Machine-learning estimates, not calculations

Q: What does ML-estimated r2SCAN+rVV10 give for TaN(10-11) [P-62m] on a cubic MgAu(111) substrate?
A: The interface separation energy is 2.2 J m⁻².

Q: What does ML-estimated r2SCAN+rVV10 give for monoclinic TiO(001) on a tetragonal FeNi(101) substrate?
A: The interface separation energy is 2.6 J m⁻².